amorphous Si81Al12Hf7 oxynitride with 24% N was studied in an ML model of a learned potential, where its ρ<sub>mass</sub> equals 2.89 g/cm³.
amorphous Y41Sc31As22La6 oxide was studied in ML-DFT-r2SCAN (remark: a learned potential made the glass), where its estimated band gap E<sub>g</sub> including band-tail states equals 3.88 eV.
Within ML-DFT-HSE06, orthorhombic AlBaH<sub>5</sub> in Pna2<sub>1</sub>, No. 33 is found to have a high-frequency dielectric constant of 4.17.
orthorhombic ordered InSb<sub>0.125</sub>As<sub>0.875</sub> in Pmm2, No. 25 was studied in ML-DFT-HSE06, where its estimated energy gap equals 0.30 eV.
rhombohedral Sn<sub>3</sub>GeSeO<sub>3</sub> in R32, No. 155 was studied in ML-r2SCAN and r2SCAN+rVV10, where its total (electronic + ionic) dielectric constant equals 16.1.
amorphous Si<sub>0.42</sub>Y<sub>0.36</sub>La<sub>0.22</sub>O<sub>1.71</sub> was studied in ML-DFT-r2SCAN (remark: a learned potential made the glass), where its formation energy E<sub>f</sub> equals -3.45 eV/atom.
BaSn<sub>0.25</sub>Ti<sub>0.75</sub>O<sub>3</sub>/Ba<sub>0.5</sub>Ca<sub>0.5</sub>TiO<sub>3</sub> grown on KNbO<sub>3</sub>(001) was studied in an ML model of a dielectric-dependent hybrid + spin-orbit coupling (remark: this method failed a lab check), where its valence band offset of BaSn<sub>0.25</sub>Ti<sub>0.75</sub>O<sub>3</sub> with respect to Ba<sub>0.5</sub>Ca<sub>0.5</sub>TiO<sub>3</sub> equals -0.24 eV.
Within ML-r2SCAN+rVV10, tetragonal CoBe<sub>3</sub>Se<sub>4</sub>(0 0 1) in I-42m, No. 121 is found to have a VBM depth below vacuum of 5.93 eV.
orthorhombic ScYB<sub>2</sub>O<sub>6</sub>(1 0 0) in Pmc2<sub>1</sub>, No. 26 was studied in ML-DFT-r2SCAN, where its surface energy γ equals 1.05 J m⁻².
Within ML-r2SCAN+U, the (100) surface of Ca2Ge3O8 in C2/m (from the bulk band edges) is found to have a VBM depth below vacuum of 3.52 eV.
Within ML-r2SCAN+rVV10 with HSE06 band edges, the Li<sub>2</sub>SiO<sub>3</sub> (100) (lithium metasilicate structure)/Pb (111) interface is found to have a Schottky barrier Φ<sub>n</sub> of 3.55 eV.
Al vacancy diffusion in monoclinic ordered Al<sub>0.625</sub>Ga<sub>0.375</sub> in C2/m, No. 12 (path: the easiest) was studied in ML-r2SCAN on a learned potential's paths, where its migration energy equals 0.54 eV.
YAu2 in P4/nmm was studied in ML-DFT-r2SCAN, where its estimated energy gap equals 0.00 eV.
hexagonal Ir<sub>3</sub>Zr<sub>5</sub>(11-22) in P6<sub>3</sub>/mcm, No. 193 was studied in ML-DFT-r2SCAN, where its surface energy γ equals 1.84 J m⁻².
Within ML-DFT-r2SCAN, PtSb on top of a-HfO<sub>2</sub> (remark: a learned potential made the glass; this method failed a lab check) is found to have an effective metal work function of 4.76 eV.
Within ML-DFT-r2SCAN, amorphous Al<sub>0.86</sub>La<sub>0.1</sub>Ba<sub>0.04</sub>O<sub>1.48</sub> (remark: a learned potential made the glass) is found to have a total dielectric constant (electronic + ionic) of 10.4.